Formula, Space group, Functional, Remark, Result
melt-quenched amorphous GeSiSbSe (atomic ratio Ge:Si:Sb:Se = 20:17:14:49), -, ML-r2SCAN+rVV10, a learned potential made the glass, Young's modulus 23 GPa
KLiAs2F12, P-31c, ML-r2SCAN, -, ε(0) 4.6
Zr3MnFe3CoS12, C2/c, ML-DD-r2SCANH with spin-orbit coupling, -, predicted VBM–CBM gap 0.8 eV
SrPtSn2Si(110), I4mm, an ML model of the study of adsorption in HSE06 (starting from r2SCAN+rVV10's structures), -, adsorption energy E_ads of S at the HSE06 level -1.4 eV